Estimated by a model fitted to DFT

Crystal & Functional & Remark & Work of interfacial separation [J/m2] \\
\hline
P63/mmc NbSe2(0001) on Fm-3m Rb2PtCl6(111) & ML-estimated r2SCAN+rVV10 & this method failed a lab check: work of separation & 0.27 \\
hexagonal PbI$_{2}$(0001) [4H polytype] with a trigonal Ti$_{6}$O(0001) overlayer & ML-estimated r2SCAN+rVV10 & this method failed a lab check: work of separation & 1.47 \\